{"formula": "BiInPt5", "sg": "#123", "xc": "ML-r²SCAN", "modulus of hydrostatic compression [GPa]": 178}
{"formula": "Zn3In2Se6", "sg": "R3", "xc": "ML-r²SCAN+rVV10", "modulus of hydrostatic compression [GPa]": 44}
{"formula": "Ni7V2", "sg": "#189", "xc": "ML-r²SCAN", "modulus of hydrostatic compression [GPa]": 235}
{"formula": "RhCoScLa", "sg": "#60", "xc": "ML-r²SCAN", "modulus of hydrostatic compression [GPa]": 78}
{"formula": "VAl15O24", "sg": "#148", "xc": "ML-r²SCAN", "modulus of hydrostatic compression [GPa]": 255}
{"formula": "RhMgCa2Ba", "sg": "#123", "xc": "ML-r²SCAN", "modulus of hydrostatic compression [GPa]": 30}
{"formula": "Sc2BS3", "sg": "#36", "xc": "ML-r²SCAN", "modulus of hydrostatic compression [GPa]": 90}
{"formula": "AgAuO4", "sg": "P2/m", "xc": "ML-r²SCAN", "modulus of hydrostatic compression [GPa]": 52}